Neural-network predictions for possibly hypothetical materials

monoclinic Ca3HfRu4 (#12) by ML-r2SCAN -> plasma frequency ωp 3.50 eV
trigonal Hf4Ta4Ga2Mo3C3 (#164) by ML-r2SCAN -> plasma frequency ωp 2.57 eV
cubic ZrRe (#221) by ML-r2SCAN -> plasma frequency ωp 8.01 eV
rhombohedral Zr2AlIn4Cu2Si (#166) by ML-r2SCAN -> plasma frequency ωp 3.94 eV
tetragonal TiPd4Zn2In (#123) by ML-r2SCAN -> plasma frequency ωp 4.62 eV
orthorhombic CaInAs (#62) by ML-r2SCAN+rVV10 -> plasma frequency ωp 1.23 eV
monoclinic Y2RuCd2 (#12) by ML-r2SCAN -> plasma frequency ωp 3.21 eV
LaSc2Cu3TcAg2 (C2/m) by ML-r2SCAN -> plasma frequency ωp 2.79 eV
BaTcP (P4/nmm) by ML-r2SCAN+rVV10 -> plasma frequency ωp 1.82 eV
orthorhombic ErCuSi (#62) by ML-r2SCAN -> plasma frequency ωp 2.49 eV
hexagonal MnHf3S6 (#182) by ML-r2SCAN -> plasma frequency ωp 2.45 eV
orthorhombic Zr2AlSi (#38) by ML-r2SCAN -> plasma frequency ωp 3.86 eV
triclinic Sc4AlZn2Fe (#2) by ML-r2SCAN -> plasma frequency ωp 2.75 eV
tetragonal AuGa2Te4 (#111) by ML-r2SCAN+rVV10 -> plasma frequency ωp 2.77 eV
rhombohedral La2IrTe (#160) by ML-r2SCAN -> plasma frequency ωp 2.74 eV
orthorhombic CaFe2B6 (#71) by ML-r2SCAN -> plasma frequency ωp 1.82 eV
SiCoP5 (P4/mmm) by ML-r2SCAN -> plasma frequency ωp 3.59 eV
Ca10Sn3As12Ru4 (P2/m) by ML-r2SCAN -> plasma frequency ωp 1.90 eV
hexagonal Mn12B8AsP3 (#194) by ML-r2SCAN -> plasma frequency ωp 1.89 eV
Sc7TaAl2Te4As2 (P2/m) by ML-r2SCAN+rVV10 -> plasma frequency ωp 2.19 eV
La3IrS2 (Pnma) by ML-r2SCAN -> plasma frequency ωp 1.77 eV
hexagonal KBa2RuNb2O9 (#194) by ML-r2SCAN -> plasma frequency ωp 1.14 eV
BaHg5As3 (Cmcm) by ML-r2SCAN -> plasma frequency ωp 2.38 eV
orthorhombic Zr2GaSi3 (#38) by ML-r2SCAN -> plasma frequency ωp 3.77 eV